A fitted model's guesses for known or invented materials (not calculations).

Y3Ga3CuAgO10 (F-43m)
functional: ML-r2SCAN
average electron effective mass: 0.41 m_e

Cs₂RuONI₅ (Pnma, #62)
functional: ML-r2SCAN+rVV10
average electron effective mass: 1.52 m_e

RbPuO(AsO4) (C2/c)
functional: ML-r2SCAN
average electron effective mass: 4.3 m_e

AgPdTeO₆ (C2/c, #15)
functional: ML-r2SCAN
average electron effective mass: 2.17 m_e

NaHoP2O7 (P21/c)
functional: ML-r2SCAN
average electron effective mass: 0.54 m_e

bismuth nickel oxide (Bi₂Ni₂O₅) (C2/c, #15)
functional: ML-r2SCAN+U
average electron effective mass: 0.90 m_e

Na₄TeO₅ (P1̄, #2)
functional: ML-r2SCAN, without spin-orbit coupling, over all directions
average electron effective mass: 0.47 m_e

KVSe3 (P63)
functional: ML-r2SCAN+rVV10
average electron effective mass: 2.01 m_e

Ce3Gd3Sc2Se12 (Pnnm)
functional: ML-r2SCAN+rVV10
average electron effective mass: 1.63 m_e

SnGe2O5 (P-3)
functional: ML-r2SCAN+rVV10
average electron effective mass: 0.74 m_e

barium strontium tin fluoride (BaSrSnF₈) (P2₁/c, #14)
functional: ML-r2SCAN
average electron effective mass: 0.75 m_e

strontium chromium niobium oxide (Sr₄CrNbO₈) (Cmmm, #65)
functional: ML-r2SCAN+U
average electron effective mass: 0.92 m_e

RbScSb₂Se₇ (P31c, #159)
functional: ML-r2SCAN+rVV10
average electron effective mass: 0.39 m_e

RbTl₂BrF₂ (P2₁/m, #11)
functional: ML-r2SCAN+rVV10
average electron effective mass: 0.71 m_e

RbLiBaSe2 (P1)
functional: ML-r2SCAN+rVV10
average electron effective mass: 0.47 m_e

lanthanum europium fluoride (LaEuF₆) (C2/m, #12)
functional: ML-r2SCAN
average electron effective mass: 31 m_e